Estimates, from a fitted model

For each compound: ML-estimated Debye temperature θ_D [kelvins]; ML-estimated bulk modulus K [GPa]
Ag2SnAs2Se6 (P-3) = 173 32.4
CoMnGe3 (Cmmm) = 373 121
Bi2Fe = 161 61
Ca4Cu3EuO12 = 448 124
Ni3LaGe3 = 333 117
MnDy4As2 = 234 73
Cs8In44 (Pm-3n) = 149 27.3
PdVYb = 211 98
I5O2W3 = 141 31.8
Au20Mo2Gd = 159 155
Sm2Fe12.72Co4.28 = 356 123
PPt = 266 186
ScSiMo = 431 141
In2P0.72Ir5B1.7Si0.3 = 268 235
La0.85Y0.15Cu2 = 201 65
Sn3O2 = 242 37.9
Ca4Ag0.8532Zn0.0948Mg (F-43m) = 240 27.3
FeV3Te9 = 174 38.6
Cu5Fe8 = 367 132
Ca0.95Eu0.05Cr2As2 = 271 65
PNi4Si (Cmmm) = 407 188
V0.06Nb0.94 = 269 172
Nb1.16Cr1.84 = 449 225
SbOs2 = 287 221
Ni4IrNdSi2 = 349 166
BaPrCsTe3 = 144 22.2
Pd0.3Au0.7 = 203 175
TaZn2Ag3O6 = 285 128
Co2Fe3Se4 = 251 59
Pd5Al2Eu (I4/mmm) = 274 132
Pd2AlIr = 322 213
Ag4SrP2 = 218 66